Machine-learning estimates, not calculations

- ferroelectric orthorhombic HfO2, vanadium at an interstitial site paired with vanadium at an interstitial site: ML-estimated HSE06 hybrid DFT association energy (energy released on pairing) for (vanadium_{i}–vanadium_{i})⁴⁻ formed from vanadium_{i}²⁻ + vanadium_{i}²⁻ 0.33 eV
- monoclinic Ga2O3, lithium substitutional on gallium paired with nickel at an interstitial site (Li_{Ga}–Ni_{i}): estimated HSE06 hybrid DFT association energy (energy released on pairing) for neutral defects 5.77 eV